Learned estimates of DFT results (not calculations)

W7MoSe16 in P-6m2, No. 187, neutral tungsten-site vacancy, W-rich chemical potentials
functional: ML-r²SCAN+rVV10
E_form: 5.48 eV

Sb2CdIn2 in P63/mmc, neutral Sb vacancy, Sb-rich
functional: ML-r²SCAN
E_form: 1.56 eV

Ca3B2Gd9 in Immm, No. 71, neutral gadolinium-site vacancy, Gd-rich chemical potentials
functional: ML-r²SCAN
E_form: 1.53 eV

Na4As3PF16 in Pm, No. 6, neutral fluorine-site vacancy, F-rich chemical potentials
functional: ML-r²SCAN+rVV10
E_form: 4.08 eV

Al2Te2S in Imm2, neutral S vacancy, S-rich
functional: ML-r²SCAN+rVV10
E_form: 3.06 eV

SrFeCo(PO4)2 in P-1, No. 2, neutral oxygen-site vacancy, O-rich chemical potentials
functional: ML-r²SCAN+U
E_form: 4.77 eV

GaZr7Mo8O32 in C2, No. 5, neutral gallium-site vacancy, Ga-rich chemical potentials
functional: ML-r²SCAN
E_form: 3.25 eV

Ba3MgSb2O9 in P63/mmc, neutral Ba vacancy, Ba-rich
functional: ML-r²SCAN
E_form: 10.27 eV

Sr21Ca3Sb8N4O4 in P63/m, No. 176, neutral nitrogen-site vacancy, N-rich chemical potentials
functional: ML-r²SCAN+rVV10
E_form: 2.97 eV

Sr3LaMg4 in P4/mmm, No. 123, neutral lanthanum-site vacancy, La-rich chemical potentials
functional: ML-r²SCAN
E_form: 1.62 eV

Ge6I8CoO4 in C2/c, neutral I vacancy, I-rich
functional: ML-r²SCAN+rVV10
E_form: 2.14 eV

NaCaSnON in P63mc, No. 186, neutral oxygen-site vacancy, O-rich chemical potentials
functional: ML-r²SCAN
E_form: 5.39 eV

SnSiO4 in I41md, No. 109, neutral tin-site vacancy, Sn-rich chemical potentials
functional: ML-r²SCAN
E_form: 10.93 eV

LiHgPS4 in P43, No. 78, neutral mercury-site vacancy, Hg-rich chemical potentials
functional: ML-r²SCAN+rVV10
E_form: 2.43 eV

Y3ZrSn2 in P-62m, No. 189, neutral zirconium-site vacancy, Zr-rich chemical potentials
functional: ML-r²SCAN
E_form: 1.26 eV

Pd3YIr2O9 in P63/mmc, No. 194, neutral oxygen-site vacancy, O-rich chemical potentials
functional: ML-r²SCAN
E_form: 2.76 eV